CuNbO3 in C2/m, #12, H_i | ML-DD-RSH-CAM (remark: further charges may be stable) | transition level above valence band (+1/0): 2.14 eV
bilayer GeP2S6 | ML-r2SCAN+rVV10 (remark: this method failed a lab check) | work of separation: 0.259 J/m²